Predictions of a model fitted to DFT for real and hypothetical materials (not first-principles results).

With ML-HSE, we obtain for monoclinic NbVSe4 (P2/m) an estimated band gap of 0.0 eV. With ML-r2SCAN+rVV10, we obtain for monolayer MoSSe (Se side down) on Ti3C2Cl2 a rigid work of separation of 0.3 J/m².